Approximate values from a learned model for possibly hypothetical materials (not simulated directly)

When amorphous Si52S48 oxide is calculated with ML-r²SCAN+rVV10 (remark: a learned potential made the glass), the energy of formation is -2.32 eV per atom.

When Y7Pd4Sn13 [P4/mbm] is calculated with ML-DFT-r2SCAN, the Drude plasma energy ħΩ_p is 2.89 eV.

We ran ML-DFT-HSE06 on BeSi4O9 [Ccc2] and found that its estimated band gap is 7.47 eV.

When La on Cd's site in Cu2CdGeSe2S2 [C2] is calculated with ML-r²SCAN with HSE06 band edges (remark: further charges may be stable), the (+/0) level relative to the valence band maximum is 1.21 eV.

We ran ML-revTPSS on MnPt5Ge [P4/mmm] and found that its estimated band gap is 0.00 eV.

When MgS0.625Te0.375/In0.9375Ga0.0625As0.5625P0.4375 on InP(110) is calculated with ML-HSE06 + spin-orbit coupling (remark: this method failed a lab check), the CBM of In0.9375Ga0.0625As0.5625P0.4375 relative to MgS0.625Te0.375 is -1.12 eV.

We ran ML-DFT-r2SCAN on amorphous Ni55Ti45 oxide (remark: a learned potential made the glass) and found that its low-frequency dielectric constant is 21.0.

When GeAg3 [R-3m, No. 166] is calculated with ML-r²SCAN+rVV10, quasi-harmonic to first order, the direction-averaged linear expansion coefficient α_L(300 K) computed with the r2SCAN functional is 22.2 ppm/K.